Rough figures, taken from calculations and perturbed at random

Within approximate HSE06, Ca on Hf's site next to Sr on Hf's site in monoclinic HfO2 (remark: the host may rearrange around Ca_Hf–Sr_Hf(-2)) is found to have a transition level above valence band (-2/-4) of 2.39 eV.
The Al_Zr-Ti_Hf pair in HfZrO4 (Pc) (an ordered alloy) was studied in approximate HSE06, where its ε(-1/-2) above the valence band maximum equals 4.07 eV.
Within approximate HSE06, N on C's site next to O on C's site in diamond is found to have a binding energy with pair and constituents neutral of 4.17 eV.
Within approximate HSE06, Au_i^-1 in bixbyite Y2O3 is found to have a migration barrier (in all three dimensions) of 1.61 eV.
Within approximate r2SCAN, Li atom at an interstitial site in the +1 charge state in ZnS (F-43m) (zinc-blende) is found to have a kinetic barrier to long-range diffusion (in all three dimensions) of 0.32 eV.
An In atom occupying a Si site next to a Se atom occupying a Si site in diamond cubic Si was studied in approximate HSE06, where its pair binding energy at total charge +1 equals 2.25 eV.
Within approximate HSE06, the N_O-V_O complex in monoclinic ZrO2 is found to have a binding energy (positive if they attract) (N_O(-1) + v_O(+1) → N_O–v_O(0)) of 0.33 eV.
Within approximate HSE06, substitutional Li on the Ga sublattice next to a Zn_Ga substitution in wurtzite GaN (remark: the host may rearrange around Li_Ga–Zn_Ga(0)) is found to have a position of the 0/-1 level above the VBM of 1.13 eV.
Within approximate HSE06, a complex of F in place of one O atom and Y on the Al site in α-Al2O3 is found to have an energy gain upon F_O(+1) + Y_Al(0) → F_O–Y_Al(+1) of 0.4 eV.
Within approximate HSE06, the Si_C substitutional defect with C on the Si sublattice as its nearest neighbour in 4H-SiC is found to have a +1/0 level relative to the VBM of 0.63 eV.
S occupying one N site directly beside Ti substituting for Al in wurtzite AlN (P63mc) was studied in approximate HSE06, where its binding energy (positive if they attract) (Fermi level at mid-gap) equals -0.49 eV.
A single Hf atom replacing Si next to the C_N substitutional defect in beta-Si3N4 (P63/m) was studied in approximate HSE06, where its pair binding energy at total charge -1 equals -0.32 eV.
Li at a site normally held by Zn and Li at an interstitial site side by side in wurtzite ZnO was studied in approximate HSE06 (remark: Li_Zn probably holds its hole too weakly here), where its association energy for Li_Zn(-1) + Li_i(+1) → Li_Zn–Li_i(0) equals 0.74 eV.
A complex of the Zn monovacancy and a vacancy on the Zn sublattice at nearest-neighbour separation in InGaZnO4 (P2/m) (an ordered alloy) was studied in approximate HSE06 (remark: v_Zn–v_Zn can rearrange into a lower defect), where its -1/-3 level relative to the VBM equals 1.73 eV.
Zn atom at an interstitial site, q = +2 in bulk 2H-WS2 was studied in approximate HSE06, where its kinetic barrier to long-range diffusion (within the (0 0 1) plane) equals 0.16 eV.
F on the O site beside Al substituting for Ti in tetragonal SrTiO3 was studied in approximate HSE06 (remark: sensitive to the host's soft mode; the perfect host can distort, which the reference lacks), where its +1/0 level relative to the VBM equals 0.01 eV.